Estimates, from a fitted model

Exercise 4. Use the fact that the ML-estimated direct band gap of Sb₂.₄₇Ca₀.₅₃Te₄ is 0.36 eV.